- SrCa5S6 (space group C2/m), temperature: 300 K: ML-r2SCAN+rVV10 median heat-carrier lifetime 13 ps
- MgThF6 (space group R-3), (0001) surface, from the bulk band edges: ML-DFT-r2SCAN EA 2.5 eV
- Sr3Cu4Ag2 (space group C2/m): ML-DFT-r2SCAN interband contribution to ε_2 at 1 eV 15
- Zn2GeSnAs4 (space group Cc): ML-r2SCAN+rVV10 magnetic moment per atom 0.00 μB per atom
- KHP2O6 (space group P2_1/c): ML-DFT-r2SCAN m*_DOS (electrons) 0.6 mₑ
- SbAsSe2S (space group P2_1/c): ML-DFT-r2SCAN m_e* along c 0.5 mₑ
- LaY2FeAsSeO3 (space group P4/nmm): ML-DFT-r2SCAN rate of change of the band gap with pressure -2 meV/GPa
- MgPdCu2 (space group Cmcm): ML-DFT-r2SCAN L* 84
- Na3NbSe4 (space group R3): ML-r2SCAN+rVV10 rate of change of the band gap with pressure -34 meV/GPa
- Hf4Sn (space group I4/m): ML-DFT-r2SCAN product of resistivity and electron mean free path along the least favourable axis 18 ×10⁻¹⁶ Ω m²
- PdSr2 (space group C2/m): ML-DFT-r2SCAN product of resistivity and electron mean free path along the least favourable axis 43 ×10⁻¹⁶ Ω m²
- La12Bi6Te5As4Rh3 (space group C2/m): ML-r2SCAN+rVV10 interband contribution to ε_2 at 1.5 eV 10